Output of a DFT surrogate for possibly hypothetical materials (not calculations):

Crystal; Space group; System; Functional; Remark; Result
C₈H₃₀N₄O₁₂P₄; P-1; V_{O}; ML-r2SCAN with HSE06 band edges; further charges may be stable; E(0/-1) - E_VBM 6.61 eV
a-(In₂O₃)₀.₃₈₆(MgO)₀.₄₂₅(Ga₂O₃)₀.₁₈₉; -; -; ML-r2SCAN+rVV10; a learned potential made the glass; elastic modulus 114 GPa